Estimated by a model fitted to DFT

Compound  Symmetry  System  Functional  Remark  Result
SiC  -  S_C with a neighbouring V_C in charge state 0, 4H  surrogate HSE06  -  migration energy 3.87 eV
corundum (Al2O3)  -  Be on Al's site next to F on O's site  ML-predicted HSE06  -  energy lowering upon pairing, Be_Al(+1) + F_O(+1) → Be_Al–F_O(+2) 0.06 eV
ZB GaAs  -  complex of an Al atom occupying a Ga site and Sr substituting for Ga  estimated HSE06  -  binding energy (attraction positive) for Al_Ga(0) + Sr_Ga(-1) → Al_Ga–Sr_Ga(-1) 0.06 eV
bixbyite In2O3  -  nearest-neighbour pair of Ag on the In sublattice and one C atom in place of a host In atom  ML-estimated HSE06  -  neutral complex dissociation energy 2.74 eV
hafnon, HfSiO4  -  first-neighbour pair formed by Ti on the Si sublattice and an extra K atom between lattice sites  ML-predicted HSE06  -  binding energy evaluated at mid-gap 0.24 eV
AlN  P63mc  interstitial antimony diffusion, wurtzite, charge +1  estimated r2SCAN  -  diffusion barrier 1.47 eV
monoclinic HfO2  -  Cu at an interstitial site with a vacancy left by a missing Hf atom as its nearest neighbour  ML-HSE06  shallow levels aren't counted  ε(+2/+1) above the valence band maximum 0.94 eV
rutile GeO2  -  S on the O site beside a La_Ge substitution  ML-estimated HSE06  shallow levels aren't counted  +5/+3 level relative to the VBM 0.56 eV
AlAs  F-43m  Si(i)(0), zinc-blende  ML-estimated r2SCAN  -  activation energy for migration 0.98 eV
rutile SnO2  P42/mnm  Mg at a site normally held by Sn adjacent to the Ca-on-Sn substitution  ML-predicted HSE06  shallow levels aren't counted  energy of the +1/0 transition above the valence band top 0.26 eV
SnO  P4/nmm  Bi migration by the interstitial mechanism, tetragonal, charge +3  estimated r2SCAN  -  long-range migration barrier 1.06 eV
diamond (C)  -  substitutional Pt on the C sublattice paired with S on the C site  ML-HSE06  shallow levels aren't counted  thermodynamic +1/0 level above the valence band 1.91 eV